Predictions of a model fitted to DFT for real and hypothetical materials

compound, space group, system, method, result
YMg5Ni(001), Cmcm, -, an ML model of the study of adsorption in HSE06+D4 (starting from r2SCAN's structures), ΔE_ads(OH) at the HSE06-D4 level -1.95 eV
Sc4N(010), Cmce, -, ML-r2SCAN, r²SCAN ΔE_ads(O) -3.88 eV
cobalt pernitride(302), Pa-3, -, ML-RPBE, ΔE_N (RPBE) 1.41 eV
Ca4Hf3Ni3C7(011), P-1, -, ML-RPBE, ΔE_O (RPBE) -1.78 eV
Mg3ScAs8(110), P2/m, -, ML-RPBE, RPBE-calculated adsorption energy E_ads for CO -0.42 eV
Y3GeO7(010), Pmc2_1, -, ML-r2SCAN, r²SCAN ΔE_ads(N) 1.49 eV
Zr6Ru7Al16(111), Fm-3m, -, ML-RPBE, ΔE_H (RPBE) -1.15 eV
Ba2AgAu, P21/m, (001) surface, ML-RPBE, RPBE-calculated adsorption energy E_ads for OH -1.66 eV
Ni6SbBi, I213, (110) surface, an ML model of the study of adsorption in HSE06 (starting from r2SCAN's structures), energy of adsorption of OH from the Heyd–Scuseria–Ernzerhof (HSE06) functional 0.11 eV
Al2SnS, I-42d, (110) surface, ML-RPBE, ΔE_Cl (RPBE) -1.18 eV
Cr2IrB2(221), Pnnm, -, ML-RPBE, ΔE_N (RPBE) -0.96 eV
CuNi7Pt24Rh32(211), P4/mmm, -, ML-RPBE, ΔE_H (RPBE) -0.46 eV
Ir2InB, Imm2, (110) surface, ML-r2SCAN, r²SCAN ΔE_ads(S) -1.51 eV
CaSrPrNbO6, P-1, (1-12) surface, an ML model of the study of adsorption in HSE06+D4 (starting from r2SCAN's structures), ΔE_ads(CO) at the HSE06-D4 level -0.88 eV
yttrium sesquitelluride(010), Fddd, -, an ML model of the study of adsorption in HSE06+D4 (starting from r2SCAN's structures), O adsorption energy (HSE06+D4) 0.46 eV
Cd7AlP16, P1, (120) surface, "ML-BEEF-vdW, on RPBE's structures", BEEF-vdW oxygen adsorption energy E_ads -0.54 eV
CaSc2SiS2(010), Cmcm, -, an ML model of the study of adsorption in HSE06+D4 (starting from r2SCAN's structures), ΔE_ads(CO) at the HSE06-D4 level -0.73 eV
Mn2GaN(0001), P6_3/mmc, -, ML-RPBE, RPBE-calculated adsorption energy E_ads for OH -0.88 eV
SbZn2InS4, I-4, (101) surface, an ML model of the study of adsorption in HSE06+D4 (starting from r2SCAN's structures), H adsorption energy (HSE06+D4) 0.12 eV
La3GaSn2(0001), P6/mmm, -, ML-r2SCAN, r²SCAN ΔE_ads(O) -2.91 eV
AlHf3N5, P63/mmc, (10-12) surface, ML-RPBE, RPBE-calculated adsorption energy E_ads for CO -1.20 eV
Rb3TlCr2O8(01-13), P-3m1, -, an ML model of the study of adsorption in HSE06 (starting from r2SCAN's structures), adsorption energy E_ads of H at the HSE06 level -0.25 eV
ScZnN2(10-14), R-3m, -, "ML-BEEF-vdW, on RPBE's structures", BEEF-vdW hydrogen adsorption energy E_ads -1.29 eV
Ho2OSe2(010), Cm, -, ML-RPBE, ΔE_H (RPBE) 0.55 eV
Y5W2In4(041), Pbam, -, ML-RPBE, ΔE_H (RPBE) -0.97 eV
Pr5Bi6Ir3, Pn-3m, (110) surface, ML-r2SCAN, r²SCAN ΔE_ads(S) -2.37 eV
SrAgAlGe2, I-4m2, (112) surface, ML-RPBE, ΔE_O (RPBE) -0.85 eV
In4SnO8(20-1), C2/m, -, an ML model of the study of adsorption in HSE06+D4 (starting from r2SCAN's structures), ΔE_ads(OH) at the HSE06-D4 level 1.77 eV
La3Pt2Sn3, Cmcm, (010) surface, ML-r2SCAN, r²SCAN ΔE_ads(F) -2.36 eV
ZrTaC2(10-14), R-3m, -, ML-RPBE, RPBE-calculated adsorption energy E_ads for OH -0.35 eV
strontia(331), Fm-3m, -, ML-r2SCAN, CO adsorption energy (r2SCAN) -0.92 eV
Hf2Ni6Sn3O4(311), C2/m, -, ML-RPBE, RPBE-calculated adsorption energy E_ads for OH -0.80 eV